Formula; Theory; Remark; Work of separation [J m⁻²]
BL BaRuNSCl(H2O); ML-r2SCAN+rVV10; this method failed a lab check; 0.536
BL CrSBr; ML-r2SCAN+rVV10; this method failed a lab check; 0.239